Learned estimates of DFT results for materials that may not exist:

According to ML-r2SCAN+rVV10 shifted to the HSE06 gap, AuAlS₂ in Cmme has an optical absorption edge at 1 μm⁻¹ (direct transitions only) of 2.96 eV.

According to ML-r2SCAN+rVV10, Rb2AgCdCl5 in Cmc21 has a magnetization M of 0.000 μ_B/atom.